Rough figures, taken from calculations and perturbed at random.

With approximate r²SCAN, the E_rel (lowest found at r = 4.91 Å, q = +2, zero at the nearest pair) for the Sn_In-Te_As complex in CuAu-type InGaAs2 (an ordered alloy) is about -0.03 eV.
What does approximate r²SCAN give for the E_rel (lowest found at r = 5.67 Å, q = +1, zero at the nearest pair) of N on As's site next to O on As's site in zinc-blende GaAs (F-43m)? 0.2 eV.
Based on approximate r²SCAN, the E_rel (lowest found at r = 4.54 Å, q = -2, zero at the nearest pair) for Mg on Hf's site next to Ti on Hf's site in monoclinic HfO2 (P21/c) is estimated at about 0.1 eV.
Note that the approximate r²SCAN E_rel (lowest found at r = 4.77 Å, q = -1, zero at the nearest pair) for the C_S-F_S complex in molybdenite (molybdenum(IV) sulfide) (P6_3/mmc) is 1.10 eV.
[approximate r²SCAN] The E_rel (lowest found at r = 4.8 Å, q = -1, zero at the nearest pair) for the F_O-Sr_Hf complex in o-hafnium dioxide (Pca2_1) is about 0.32 eV.
For the E_rel (lowest found at r = 4.54 Å, q = -1, zero at the nearest pair) of the La_Hf-Sn_Hf complex in m-hafnium dioxide, approximate r²SCAN yields about 0.10 eV.
Approximate r²SCAN predicts the E_rel (lowest found at r = 4.08 Å, q = 0, zero at the nearest pair) for the N_O-P_Ge complex in hexagonal germanium oxide to be 0.59 eV.
Q: What is the approximate r²SCAN E_rel (lowest found at r = 4.41 Å, q = -2, zero at the nearest pair) for the N_O-N_O complex in rutile germanium oxide? A: about 0.11 eV.
Checked the approximate r²SCAN E_rel (lowest found at r = 4.9 Å, q = 0, zero at the nearest pair) for F on O's site next to N on O's site in HfSiO4 (I41/amd) and got 0.3 eV.
For the E_rel (lowest found at r = 3.85 Å, q = 0, zero at the nearest pair) of the B_Si-Sb_Si complex in diamond cubic silicon, approximate r²SCAN yields 0.13 eV.
The approximate r²SCAN value of the E_rel (lowest found at r = 4.52 Å, q = +1, zero at the nearest pair) for Ge on Si's site next to Sb on Si's site in diamond cubic Si (Fd-3m) is about 0.2 eV.
The approximate r²SCAN value of the E_rel (lowest found at r = 4.45 Å, q = -2, zero at the nearest pair) for the Lu_Hf-N_O complex in baddeleyite-type hafnium dioxide is about -0.4 eV.
The approximate r²SCAN value of the E_rel (lowest found at r = 4.91 Å, q = +2, zero at the nearest pair) for the Ge_Zr-V_O complex in monoclinic zirconium oxide is 0.7 eV.
